# ML estimates (not simulated directly)

glassy Al0.88Ti0.12O1.56 by ML-r2SCAN (remark: a learned potential made the glass) => estimated gap with tail states 3.2 eV
glassy Ge0.07As0.5Te0.35S0.08 by ML-r2SCAN+D3 (remark: a learned potential made the glass) => estimated gap without tail states 1.2 eV
glassy Si0.08S0.92 by ML-r2SCAN+D3 (remark: a learned potential made the glass) => estimated gap without tail states 2.6 eV
glassy Ge0.42As0.11Se0.47 by ML-r2SCAN+D3 (remark: a learned potential made the glass) => estimated gap without tail states 1.4 eV
glassy As0.31Sb0.07Se0.47S0.15 by ML-HSE06 (remark: a learned potential made the glass) => estimated gap without tail states 2.2 eV
amorphous As81Al19 oxide by ML-HSE06 (remark: a learned potential made the glass) => estimated gap with tail states 4.6 eV
amorphous Si82Sc13La5 oxynitride with 23% N by ML-r2SCAN (remark: a learned potential made the glass) => estimated gap with tail states 3.4 eV
amorphous Si56Mg33Y11 oxide by ML-HSE06 (remark: a learned potential made the glass) => estimated gap with tail states 5.6 eV